A fitted model's guesses for known or invented materials.

crystal, symmetry, theory, remark, result
(100) cubic Sc2Sr3Si3O12 surface, Ia-3d, ML-r²SCAN, -, ionization energy 5.3 eV
interface of In0.125Al0.875As0.3125Sb0.6875 with In0.4375Al0.5625As0.3125Sb0.6875 on a (001) InAs substrate, -, ML-HSE06 with spin–orbit coupling, this method failed a lab check, hole barrier from the first layer into the second -0.2 eV